ML estimates for real and hypothetical materials (not simulated directly):

Within ML-r²SCAN, Au3P2 (space group P-4m2) is found to have a Poisson coefficient of 0.399.